Estimated by a model fitted to DFT

Task: estimate the ML-estimated r²SCAN+rVV10 result for W (110) on LiYF4 (112) (scheelite structure) (remark: this method failed a lab check: a work of adhesion's change between two substrates).
Answer: reversible work per unit area to separate the interface into two free surfaces 0.63 J/m^2

Task: estimate the ML-estimated r²SCAN+rVV10 result for cubic TiN (100) deposited on hexagonal Nd (0001).
Answer: work per unit area to separate the interface into two free surfaces 1.68 J/m^2

Task: estimate the ML-estimated r²SCAN+rVV10 result for L10 MnPt (110) deposited on cubic Sc3InN (100).
Answer: work per unit area to separate the interface into two free surfaces 3 J/m^2

Task: estimate the ML-estimated r²SCAN+rVV10 result for cubic La (100) deposited on cubic HfN (100).
Answer: work per unit area to separate the interface into two free surfaces 2.18 J/m^2

Task: estimate the ML-estimated r²SCAN+rVV10 result for cubic HoTl (100) deposited on hexagonal Ru (10-10).
Answer: work per unit area to separate the interface into two free surfaces 4.15 J/m^2

Q: What does ML-estimated r²SCAN+rVV10 give for pyrochlore Bi2Ru2O7 (111) deposited on fcc Al (111)?
A: The work per unit area to separate the interface into two free surfaces is 3.29 J/m^2.

Task: estimate the ML-estimated r²SCAN+rVV10 result for hexagonal TiB2 (10-11) deposited on MAX-phase Zr2InN (0001).
Answer: work per unit area to separate the interface into two free surfaces 4.53 J/m^2

Task: estimate the ML-estimated r²SCAN+rVV10 result for η′-Cu6Sn5 (001) deposited on monoclinic SrSiO3 (11-1) (remark: this method failed a lab check: work of separation).
Answer: work per unit area to separate the interface into two free surfaces 0.63 J/m^2

Task: estimate the ML-estimated r²SCAN+rVV10 result for fcc Al (110) deposited on tetragonal YSi2 (001).
Answer: work per unit area to separate the interface into two free surfaces 1.91 J/m^2

Task: estimate the ML-estimated r²SCAN+rVV10 result for R-3m LiPb(11-20) on P-3m1 MgI2(0001) (remark: this method failed a lab check: work of separation).
Answer: work per unit area to separate the interface into two free surfaces 0.21 J/m^2

Task: estimate the ML-estimated r²SCAN+rVV10 result for chalcopyrite CuInTe2 (110) deposited on tetragonal Cu2CdSiTe4 (110).
Answer: work per unit area to separate the interface into two free surfaces 0.72 J/m^2

Q: What does ML-estimated r²SCAN+rVV10 give for fcc Al (111) deposited on cubic CsH (100) (remark: this method failed a lab check: work of separation)?
A: The work per unit area to separate the interface into two free surfaces is 0.45 J/m^2.

Q: What does ML-estimated r²SCAN+rVV10 give for trigonal TiSe2 (0001) deposited on SnSe (111) [Cmcm] (remark: this method failed a lab check: work of separation)?
A: The work per unit area to separate the interface into two free surfaces is 0.35 J/m^2.

Task: estimate the ML-estimated r²SCAN+rVV10 result for cubic Pd3Sn (100) deposited on body-centered tetragonal In (110).
Answer: work per unit area to separate the interface into two free surfaces 3.11 J/m^2

Task: estimate the ML-estimated r²SCAN+rVV10 result for tetragonal PaAs2 (001) deposited on cubic SrN2O6 (100) (remark: this method failed a lab check: work of separation).
Answer: work per unit area to separate the interface into two free surfaces 0.6 J/m^2

Task: estimate the ML-estimated r²SCAN+rVV10 result for CsCl-type LiTl (110) deposited on cubic CdSe (110) (remark: this method failed a lab check: work of separation).
Answer: work per unit area to separate the interface into two free surfaces 0.88 J/m^2